Machine-learning estimates, not calculations

{"compound": "GaN", "system": "Cr interstitial carrying total charge +1, wurtzite", "method": "estimated HSE06", "diffusion barrier [eV]": 1.32}
{"compound": "ZrSiO4", "space_group": "I41/amd", "system": "Sn migration by the interstitial mechanism, zircon-type, charge 0", "method": "ML-predicted r2SCAN", "migration barrier [eV]": 0.39}
{"compound": "ZrO2", "system": "Au interstitial with charge +3, tetragonal", "method": "ML-predicted HSE06", "energy barrier for diffusion (excluding formation) [eV]": 2.25}
{"compound": "TiSi2", "space_group": "Fddd", "system": "vacancy-mediated hafnium diffusion, C54, on Si's site, paired with a vacancy of Si", "method": "ML-estimated r2SCAN", "migration barrier [eV]": 1.6}
{"compound": "MoS2", "space_group": "P63/mmc", "system": "Sc migration by the interstitial mechanism, bulk 2H, charge +3", "method": "surrogate HSE06", "migration barrier [eV]": 1.29}
{"compound": "LiTaO3", "system": "0 state of mobile interstitial Ag, rhombohedral", "method": "ML-estimated r2SCAN", "long-range migration barrier [eV]": 1.29}
{"compound": "SiC", "space_group": "F-43m", "system": "migration of interstitial iron, 3C, charge +1", "method": "surrogate HSE06", "migration barrier [eV]": 2.55}
{"compound": "SnO2", "space_group": "P42/mnm", "system": "mobile interstitial Mn in the +1 charge state, rutile", "method": "ML-estimated r2SCAN", "hopping barrier for long-range diffusion [eV]": 0.47}
{"compound": "Al2O3", "system": "+3 state of Lu interstitial, θ-phase", "method": "ML-estimated r2SCAN", "rate-limiting migration barrier [eV]": 1.62}
{"compound": "ZnTe", "system": "O_Te + V_Te complex [-2], zinc-blende", "method": "ML-estimated r2SCAN", "migration energy [eV]": 2.1}
{"compound": "GaP", "system": "mobile interstitial Au in charge state +1, zinc-blende", "method": "ML-r2SCAN", "migration energy [eV]": 0.52}
{"compound": "SrTiO3", "space_group": "I4/mcm", "system": "N migration by the vacancy mechanism, tetragonal, on O's site, paired with a vacancy of O, charge +3", "method": "ML-estimated r2SCAN", "migration barrier [eV]": 1.08}
{"compound": "TiO2", "system": "diffusing Mo interstitials in charge state +2, anatase", "method": "ML-estimated HSE06", "kinetic barrier to long-range diffusion [eV]": 1.57}
{"compound": "YF3", "space_group": "Pnma", "system": "Sc interstitial in charge state +1, orthorhombic", "method": "surrogate r2SCAN", "migration enthalpy [eV]": 1.19}
{"compound": "GaSb", "system": "0 state of interstitial Si atoms, zinc-blende", "method": "surrogate r2SCAN", "rate-limiting migration barrier [eV]": 0.58}
{"compound": "Cu2O", "space_group": "Pn-3m", "system": "Sn migration by the interstitial mechanism, cuprite, charge +4", "method": "surrogate r2SCAN", "migration barrier [eV]": 1.04}
{"compound": "La2O3", "system": "C in interstitial configuration with charge 0, hexagonal", "method": "estimated r2SCAN", "energy barrier for diffusion (excluding formation) [eV]": 1.63}
{"compound": "HfO2", "system": "Fe on interstitial sites, q = +2, polar orthorhombic", "method": "ML-estimated HSE06", "rate-limiting migration barrier [eV]": 2.73}
{"compound": "GaAs", "space_group": "F-43m", "system": "S_As-V_As pair carrying total charge 0, zinc-blende", "method": "estimated HSE06", "migration barrier [eV]": 2.48}
{"compound": "Si", "space_group": "Fd-3m", "system": "N on interstitial sites in charge state 0, diamond-cubic", "method": "ML-r2SCAN", "energy barrier for diffusion (excluding formation) [eV]": 0.86}
{"compound": "ZrN", "space_group": "Fm-3m", "system": "Ru_Zr bound to a nearest-neighbour Zr vacancy, rock-salt", "method": "ML-predicted r2SCAN", "migration barrier [eV]": 3.76}
{"compound": "cubic BN", "system": "+1 state of vacancy-mediated Cl_N (V_N partner)", "method": "surrogate r2SCAN", "long-range migration barrier [eV]": 7.51}
{"compound": "GeO2", "space_group": "P42/mnm", "system": "lutetium migration by the vacancy mechanism, rutile, on Ge's site, paired with a vacancy of Ge, charge -5", "method": "estimated r2SCAN", "migration energy [eV]": 2.71}
{"compound": "In2O3", "system": "Zr(i), q = +2, bixbyite", "method": "estimated r2SCAN", "diffusion barrier [eV]": 1.87}
{"compound": "Y2O3", "space_group": "Ia-3", "system": "Nb_i^+2, bixbyite", "method": "ML-r2SCAN", "energy barrier for diffusion (excluding formation) [eV]": 2.06}
{"compound": "Ni", "space_group": "Fm-3m", "system": "O_Ni with a neighbouring V_Ni, fcc", "method": "ML-r2SCAN", "migration barrier [eV]": 0.96}
{"compound": "BeO", "space_group": "P63mc", "system": "migration of interstitial ruthenium, wurtzite, charge +2", "method": "ML-predicted r2SCAN", "activation energy for migration [eV]": 2.63}
{"compound": "Al", "space_group": "Fm-3m", "system": "substitutional Fe on the Al sublattice diffusing with a Al vacancy, fcc", "method": "ML-r2SCAN", "activation energy for migration [eV]": 1.05}
{"compound": "MgO", "space_group": "Fm-3m", "system": "C_Mg with a neighbouring V_Mg [-2], rock-salt", "method": "estimated r2SCAN", "activation energy for migration [eV]": 2.62}
{"compound": "WSe2", "space_group": "P63/mmc", "system": "Sn interstitial in the 0 charge state, bulk 2H", "method": "ML-predicted HSE06", "migration barrier [eV]": 1.06}
{"compound": "ZnS", "system": "+1 state of Hf on interstitial sites, zinc-blende", "method": "surrogate r2SCAN", "migration barrier [eV]": 1.37}
{"compound": "ZnO", "space_group": "P63mc", "system": "interstitial N diffusion, wurtzite, charge +3", "method": "ML-predicted r2SCAN", "activation energy for migration [eV]": 1.42}